Surrogate-model predictions

When R-3m PtCoO2(0001) on Pm-3m TlBr(110) is calculated with ML-predicted r2SCAN+rVV10 (remark: this method failed a lab check: work of separation), the work of separation is 1.96 J/m².